Compound; Space group; System; Theory; Remark; Result
interface of YLuO3 with YInO3, coherently strained to (001)-oriented KNbO3; -; -; an ML model of a dielectric-dependent hybrid with spin–orbit coupling; this method failed a lab check; valence band offset ΔEv (positive if lower in YInO3) 0.27 eV
CaSnO3 (001) (Pnma) grown on BaGeF6 (11-20) (R-3m); -; -; ML-r2SCAN+rVV10 with HSE06 band edges; -; valence band offset ΔEv (positive if lower in BaGeF6) 3.24 eV
KCdZnI5; C2/c; -; ML-r2SCAN+rVV10; -; effective mass of electrons 0.42 m0
Ca4Pd3Pt; Pmm2; -; ML-r2SCAN; -; incompressibility 57 GPa
Sr2Ni3O3Se2; Pbam; (100) surface, from the bulk band edges; ML-HSE06; -; ionization potential 5.13 eV
interface of GaP0.4375As0.5625 with GaAs, coherently strained to (110)-oriented Ge; -; -; ML-HSE06 with spin–orbit coupling; this method failed a lab check; conduction band offset ΔEc (positive if lower in GaAs0.5625P0.4375) -0.15 eV
NaLiB2N2H10; P-1; -; ML-r2SCAN; without LO-TO splitting; ω_max(Γ) 3408 cm-1
Sc3Cd2C2N2; R-3m; (0001) face; ML-r2SCAN; -; γ_surf 0.62 J/m2
barium zirconium borate; I4_1/amd; -; ML-HSE06; -; electronic contribution to the dielectric constant 3.17
BaZr4Se8 (barium zirconium selenide); R-3m; (0001) face; ML-r2SCAN; -; E_ads(F) from r2SCAN -1.28 eV
CaMgCdNiF8; Cmc2_1; Cu-for-Mg substitution (CuMg), in the growth regime where the defect forms most readily; ML-r2SCAN with HSE06 band edges; further charges may be stable; formation energy (EF = Eg/2) 0.10 eV
monolayer GaS on Mo(111); -; -; ML-r2SCAN+rVV10; -; unrelaxed work of separation W_sep 2.59 J/m2
HgZn3Te4 (mercury zinc telluride); Pmn2_1; Li-for-Hg substitution (LiHg); ML-DD-RSH-CAM; further charges may be stable; transition level ε(0/-) measured from the VBM 0.02 eV
Al (111) (Fm-3m) deposited on NbN (100) (Fm-3m); -; -; ML-r2SCAN+rVV10; this method failed a lab check; work of separation (WoS) 1.61 J/m2
a-SiO2/a-HfO2 (oxide layer: 75% Tb + 25% V); -; -; ML-r2SCAN; "a learned potential made the glass; this method failed a lab check; the HfO2 is largely crystalline"; change in threshold voltage -0.314 V
Na8TiO6 (sodium titanium oxide); I-4; (100) face; ML-r2SCAN; -; ionization potential 3.24 eV